lanthanum scandium aluminum oxide (La₇ScAl₈O₂₄) (Pm-3m, no. 221) / ML-r2SCAN / E_form: -3.61 eV/atom
intermetallic Ba₃La₈Co₆Au₁₈ (Pmm2, no. 25) / ML-r2SCAN / E_form: -0.62 eV/atom